Machine-learning estimates, not calculations

## Cmcm YGe (111)/Fm3̄m CaF₂ (111) junction
ML-estimated r2SCAN+rVV10 results
remark: this method failed a lab check: work of separation
work of separation per unit area: 0.72 J/m^2

## P3̄m1 Ag₂F (011̄1)/P6/mmm TiB₂ (101̄1) junction
ML-estimated r2SCAN+rVV10 results
work of separation per unit area: 2.01 J/m^2

## P63/mmc Na3P(10-10) on R-3m CdCl2(0001)
ML-estimated r2SCAN+rVV10 results
work of separation per unit area: 0.25 J/m^2

## I4/mcm Hf2Ge(101) on P63/mmc Sr(10-11)
ML-estimated r2SCAN+rVV10 results
work of separation per unit area: 1.41 J/m^2

## P63/mmc Ti3AlC2(0001) on P63mc BeO(0001)A
ML-estimated r2SCAN+rVV10 results
remark: this method failed a lab check: work of separation
work of separation per unit area: 3.08 J/m^2

## I4/m Ta₄N₅ (001)/Imm2 SrSi₆N₈ (100) junction
ML-estimated r2SCAN+rVV10 results
remark: this method failed a lab check: work of separation
work of separation per unit area: 2.37 J/m^2

## Fm3̄m RbCl (100)/P4₂/mnm SnO₂ (100) junction
ML-estimated r2SCAN+rVV10 results
work of separation per unit area: 0.47 J/m^2

## P4₂/n Nb₃Si (100)/Pm3̄m ErMg (100) junction
ML-estimated r2SCAN+rVV10 results
work of separation per unit area: 3.17 J/m^2

## P4/mmm BaNb₇O₉ (001)/F4̄3m CuCl (100) junction
ML-estimated r2SCAN+rVV10 results
remark: this method failed a lab check: work of separation
work of separation per unit area: 0.97 J/m^2

## P-6m2 MoC(11-20) on P3121 GaAsO4(0001)
ML-estimated r2SCAN+rVV10 results
remark: this method failed a lab check: work of separation
work of separation per unit area: 2.33 J/m^2

## Pm-3n V3Sb(110) on Fd-3m ScNi2(110)
ML-estimated r2SCAN+rVV10 results
work of separation per unit area: 5.93 J/m^2

## Fdd2 Sr3As4(110) on Fm-3m Li2S(110)
ML-estimated r2SCAN+rVV10 results
work of separation per unit area: 0.62 J/m^2

## F-43m GaAs(100) on I4/mmm Ba3In2O6(001)
ML-estimated r2SCAN+rVV10 results
work of separation per unit area: 1.02 J/m^2

## P4/mcc NbTe₄ (111)/Fm3̄m Au (100) junction
ML-estimated r2SCAN+rVV10 results
work of separation per unit area: 1.28 J/m^2

## R3̄m NaLuS₂ (0001)/Fm3̄m AgCl (100) junction
ML-estimated r2SCAN+rVV10 results
work of separation per unit area: 0.74 J/m^2

## P4/mbm Hf₃Si₂ (100)/I4̄3d Y₂C₃ (110) junction
ML-estimated r2SCAN+rVV10 results
work of separation per unit area: 3.51 J/m^2

## Im-3m V(100) on I4/mmm Sr4P2O(001)
ML-estimated r2SCAN+rVV10 results
remark: this method failed a lab check: work of separation
work of separation per unit area: 1.37 J/m^2

## Fm3̄m PbSe (110)/Fd3̄m ZnGa₂O₄ (110) junction
ML-estimated r2SCAN+rVV10 results
work of separation per unit area: 0.86 J/m^2

## Pm3̄m PdCu₃ (110)/Pm3̄m YMg (100) junction
ML-estimated r2SCAN+rVV10 results
work of separation per unit area: 3.54 J/m^2

## I4/mcm Ta₂Ni (110)/Pm3̄m HfIr₃ (111) junction
ML-estimated r2SCAN+rVV10 results
work of separation per unit area: 5.77 J/m^2

## R-3m Pt2Te3(0001) on Pm-3m HoHg(110)
ML-estimated r2SCAN+rVV10 results
work of separation per unit area: 1.47 J/m^2

## P-6m2 NbN(10-10) on Pm-3m LaZn(110)
ML-estimated r2SCAN+rVV10 results
work of separation per unit area: 2.67 J/m^2

## Fm3̄m Th (111)/P6₃/mmc Nd (0001) junction
ML-estimated r2SCAN+rVV10 results
work of separation per unit area: 1.97 J/m^2

## Pm3̄m Ti₃AlN (111)/Pm3̄m ThRh₃ (111) junction
ML-estimated r2SCAN+rVV10 results
work of separation per unit area: 4.72 J/m^2

## Fm-3m Ag(110) on I-42d AgGaS2(101)
ML-estimated r2SCAN+rVV10 results
remark: this method failed a lab check: work of separation
work of separation per unit area: 1.25 J/m^2

## Fm-3m HgF2(110) on Cmce BaSiN2(010)
ML-estimated r2SCAN+rVV10 results
work of separation per unit area: 1.28 J/m^2

## Pm3̄m YbIn (110)/R3̄m B₆As (101̄1) junction
ML-estimated r2SCAN+rVV10 results
remark: this method failed a lab check: work of separation
work of separation per unit area: 2.49 J/m^2

## Im-3m Li(100) on Pmc21 AlGaN2(010) [wurtzite (10-10)]
ML-estimated r2SCAN+rVV10 results
remark: this method failed a lab check: work of separation
work of separation per unit area: 1.85 J/m^2

## P4/mmm TiAl (101)/R3̄c NaNO₃ (0001) junction
ML-estimated r2SCAN+rVV10 results
remark: this method failed a lab check: work of separation
work of separation per unit area: 3.03 J/m^2

## Cmcm VB (010)/P2₁/c Ba₂Bi₂O₅ (101̄) junction
ML-estimated r2SCAN+rVV10 results
remark: this method failed a lab check: work of separation
work of separation per unit area: 2.3 J/m^2

## P63/mmc V2AlC(0001) on Fm-3m RbH(110)
ML-estimated r2SCAN+rVV10 results
remark: this method failed a lab check: work of separation
work of separation per unit area: 1.31 J/m^2

## Fm3̄m Ag (110)/P4/mmm TiAl (110) junction
ML-estimated r2SCAN+rVV10 results
work of separation per unit area: 2.45 J/m^2